Surrogate-model predictions

Formula & Theory & Remark & Interfacial work of separation [J m-2] \\
\hline
Nb$_4$O$_5$ (100)/Si$_3$Ge (112) [diamond structure (110)] junction & ML-r2SCAN+rVV10 & this method failed a lab check: work of separation & 2.82 \\
ZrOS (110)/AlP (100) junction & ML-r2SCAN+rVV10 & - & 1.25 \\
In (110)/TiRu (110) junction & ML-r2SCAN+rVV10 & - & 2.62 \\
CoSi$_2$ (111)/NiTe$_2$ (0001) junction & ML-r2SCAN+rVV10 & - & 1.45 \\
ZnF$_2$ (110)/Li$_3$Sb (100) junction & ML-r2SCAN+rVV10 & - & 1.45 \\
film of Ce (111) on Si-terminated W$_5$Si$_3$ (110) (W5Si3 type) & ML-r2SCAN+rVV10 & this method has passed no lab check, and failed one on pairs that react & 3.04 \\
TiIr$_3$ (111)/MoSi$_2$ (001) junction & ML-r2SCAN+rVV10 & - & 4.69 \\
GdTaO$_4$ (001)/monoclinic HfZrO$_4$ (102) [ferroelectric hafnia (210)] junction & ML-r2SCAN+rVV10 & - & 1.77 \\
PrCd (100)/W$_2$C (010) junction & ML-r2SCAN+rVV10 & - & 3.74 \\
HfW$_2$ (111)/GdGaO$_3$ (110) junction & ML-r2SCAN+rVV10 & this method failed a lab check: work of separation & 3.24 \\
V$_2$O$_5$ (001)/CdO (100) junction & ML-r2SCAN+rVV10 & - & 0.42 \\
YScO$_3$ (001)/KMgF$_3$ (100) junction & ML-r2SCAN+rVV10 & - & 1.13 \\
NbP (001)/Cu (110) junction & ML-r2SCAN+rVV10 & - & 3.8 \\
Th (110)/Nb$_3$Au (100) junction & ML-r2SCAN+rVV10 & - & 3.39 \\
Zr$_3$Te (110)/AgCl (110) junction & ML-r2SCAN+rVV10 & this method failed a lab check: work of separation & 3.13 \\
Cu$_3$Sn (021)/PrMg (100) junction & ML-r2SCAN+rVV10 & - & 2.36 \\